Crystal & Space group & Theory & Solar absorptance of an opaque sample [%] \\
\hline
Pt$_{3}$Ni$_{2}$Hf$_{3}$ & P$\bar{3}$, trigonal & ML-r2SCAN & 42.6 \\
La11Al3Pt3Rh7 & P-6m2 & ML-r2SCAN & 43.3 \\
GaInSr$_{2}$C & P2$_{1}$/m, monoclinic & ML-r2SCAN+rVV10 & 47.4 \\
Y2Zr6In6SiIr10 & P1 & ML-r2SCAN & 49.5 \\
ordered CaMg$_{0.5}$Zn$_{1.5}$ & P6$_{3}$/mmc, hexagonal & ML-r2SCAN & 23.1 \\
Mg$_{3}$IrSi$_{2}$Ga$_{3}$ & P$\bar{6}$2m, hexagonal & ML-r2SCAN & 43.0 \\
SnPtRh$_{2}$ & I$\bar{4}$m2, tetragonal & ML-r2SCAN & 36.3 \\
Pt$_{4}$CuS$_{8}$ & R$\bar{3}$m, rhombohedral & ML-r2SCAN & 60.2 \\
Rh$_{4}$CoLa & Pmma, orthorhombic & ML-r2SCAN & 32.5 \\
GaCu & Cmcm, orthorhombic & ML-r2SCAN & 24.1 \\
InZrPd$_{2}$ & P4/mmm, tetragonal & ML-r2SCAN & 45.5 \\
Ga$_{4}$AgRu$_{5}$ & P4/mmm, tetragonal & ML-r2SCAN & 37.0 \\
SiRhPdGa2 & I-4m2 & ML-r2SCAN & 41.2 \\
PtSnZn$_{8}$Mg$_{8}$Sm & Pm, monoclinic & ML-r2SCAN & 26.2 \\
Ga3Cu2Au9 & Immm & ML-r2SCAN & 23.5 \\
Ca$_{3}$YCu$_{2}$As$_{8}$Rh$_{6}$ & P$\bar{4}$m2, tetragonal & ML-r2SCAN & 44.1 \\
Ca4Al6Zn3Co9 & Cmcm & ML-r2SCAN & 40.6 \\
In$_{2}$RuSc$_{2}$ & I4/mmm, tetragonal & ML-r2SCAN & 38.9 \\
CoMnHf$_{2}$ & P4/mmm, tetragonal & ML-r2SCAN & 47.0 \\
Y$_{8}$SbTe$_{4}$S$_{3}$ & Cmmm, orthorhombic & ML-r2SCAN+rVV10 & 54.5 \\
V5RhSb4 & P4/mmm & ML-r2SCAN & 45.2 \\
Pt$_{2}$Fe$_{8}$Zn$_{3}$Al$_{5}$Ti$_{10}$ & P4/mmm, tetragonal & ML-r2SCAN & 43.2 \\
Ni$_{5}$CrP & P4/mmm, tetragonal & ML-r2SCAN & 38.0 \\
TaS3 & Pmmn & ML-r2SCAN+rVV10 & 65.7 \\
W$_{36}$ScHf$_{7}$C$_{36}$ & Pm, monoclinic & ML-r2SCAN & 46.0 \\
Y2MnIr4P3 & P-4m2 & ML-r2SCAN & 52.0 \\
ErMo15C8 & R-3m & ML-r2SCAN & 39.8 \\
La4BiTeSe2 & P2/m & ML-r2SCAN+rVV10 & 59.2 \\
Pd$_{2}$Lu$_{3}$Ge$_{9}$ & Immm, orthorhombic & ML-r2SCAN & 37.9 \\
Hf$_{20}$SiGeSb$_{7}$Au$_{7}$ & C2/m, monoclinic & ML-r2SCAN & 46.0 \\
Al4InGa & F-43m & ML-r2SCAN & 9.0 \\
Cd$_{2}$RuTm$_{2}$ & I4/mmm, tetragonal & ML-r2SCAN & 40.5 \\